Estimates for ideal, clean interfaces

When the TiN(001)–SrO(001) interface is calculated with estimated r²SCAN+rVV10 (remark: this method failed a lab check: a work of adhesion's change between two substrates), the work of separation is 0.8 J/m².